crystal  space group  system  theory  surface energy [J/m2]
Fe₂O₉Sc₄  P3̄c1, No. 165  (011̄1) facet  ML-r²SCAN  1.3